# Neural-network predictions for real and hypothetical materials (not simulated directly)

At the ML-r²SCAN level, SrRhSb2 in P4/nmm shows a cohesion energy calculated with SO coupling of 3.79 eV/atom.
According to ML-r²SCAN+rVV10, C₁₀H₁₈Cl₂CoN₆ in P-1, no. 2 has a cohesion energy calculated with SO coupling of 4.36 eV/atom.
According to ML-r²SCAN+rVV10, PdTaSe₆ in P-1, no. 2 has a cohesion energy calculated with SO coupling of 3.93 eV/atom.
At the ML-r²SCAN+rVV10 level, Bi₂Ni₂S₅ in P-3m1, no. 164 shows a cohesion energy calculated with SO coupling of 3.55 eV/atom.
According to ML-r²SCAN, Ba₂Y₂S₅ in P2₁/m, no. 11 has a cohesion energy calculated with SO coupling of 5.40 eV/atom.
At the ML-r²SCAN level, CuCaOSe₃ in P2₁/m, no. 11 shows a cohesion energy calculated with SO coupling of 3.75 eV/atom.
According to ML-r²SCAN, Ca3Cu5Si4Sn6Pd16Au3 in P4mm has a cohesion energy calculated with SO coupling of 4.31 eV/atom.
At the ML-r²SCAN level, Sr₂₂Cu₂₁Bi₂₈P₄ in P-1, no. 2 shows a cohesion energy calculated with SO coupling of 3.05 eV/atom.
According to ML-r²SCAN+rVV10, C₁₀H₁₀SnBr₅N₂ in P-1, no. 2 has a cohesion energy calculated with SO coupling of 4.45 eV/atom.
According to ML-r²SCAN, TiTa₂Cr₈ in R3, no. 146 has a cohesion energy calculated with SO coupling of 4.13 eV/atom.
At the ML-r²SCAN level, Sr₂Cr₆Fe₂NiGe₃ in P-62m, no. 189 shows a cohesion energy calculated with SO coupling of 3.64 eV/atom.
At the ML-r²SCAN level, Mg4Ir3Zn in I4/mmm shows a cohesion energy calculated with SO coupling of 3.73 eV/atom.
According to ML-r²SCAN, Os₁₂Cr in R-3m, no. 166 has a cohesion energy calculated with SO coupling of 7.00 eV/atom.
According to ML-r²SCAN, FePt₂Au₆ in C2/m, no. 12 has a cohesion energy calculated with SO coupling of 4.08 eV/atom.
According to ML-r²SCAN, CaNi₂Cu in R-3m, no. 166 has a cohesion energy calculated with SO coupling of 3.90 eV/atom.
According to ML-r²SCAN, Zn₂TaSb₃ in P-4m2, no. 115 has a cohesion energy calculated with SO coupling of 3.01 eV/atom.
At the ML-r²SCAN level, Zn₂Ga₂Sn in I4/mmm, no. 139 shows a cohesion energy calculated with SO coupling of 2.19 eV/atom.
At the ML-r²SCAN level, NaS in C2/c, no. 15 shows a cohesion energy calculated with SO coupling of 2.95 eV/atom.
According to ML-r²SCAN, Ge₂CoPd in Amm2, no. 38 has a cohesion energy calculated with SO coupling of 4.26 eV/atom.
According to ML-r²SCAN, YCuAl₄Ge₂ in R-3m, no. 166 has a cohesion energy calculated with SO coupling of 4.17 eV/atom.
At the ML-r²SCAN level, ZrGaAl in Pnma, no. 62 shows a cohesion energy calculated with SO coupling of 4.63 eV/atom.
At the ML-r²SCAN level, Ra₃WN₄ in Pmn2₁, no. 31 shows a cohesion energy calculated with SO coupling of 4.75 eV/atom.
At the ML-r²SCAN level, BaGaFeNiP2Ir3 in Cmcm shows a cohesion energy calculated with SO coupling of 5.08 eV/atom.
At the ML-r²SCAN+rVV10 level, Cs₂SnBrCl₃ in I4mm, no. 107 shows a cohesion energy calculated with SO coupling of 3.22 eV/atom.
According to ML-r²SCAN, Mg₂PdAu₉ in Im-3m, no. 229 has a cohesion energy calculated with SO coupling of 3.58 eV/atom.
At the ML-r²SCAN level, HfZrAlC in Pm-3m, no. 221 shows a cohesion energy calculated with SO coupling of 6.39 eV/atom.
At the ML-r²SCAN level, Ca4Pd3Pt in Pmm2 shows a cohesion energy calculated with SO coupling of 3.93 eV/atom.
At the ML-r²SCAN level, Ba₂Rh₆SnAs in R-3, no. 148 shows a cohesion energy calculated with SO coupling of 4.58 eV/atom.
At the ML-r²SCAN level, Cu4GeC2Te in P-6m2 shows a cohesion energy calculated with SO coupling of 4.32 eV/atom.
According to ML-r²SCAN, Y2Ir4ZnGe3 in P-4m2 has a cohesion energy calculated with SO coupling of 5.44 eV/atom.
According to ML-r²SCAN, TaPt4B in C2/c has a cohesion energy calculated with SO coupling of 6.25 eV/atom.
At the ML-r²SCAN level, Rb₃KZn₂Pb₂ in Pm, no. 6 shows a cohesion energy calculated with SO coupling of 1.68 eV/atom.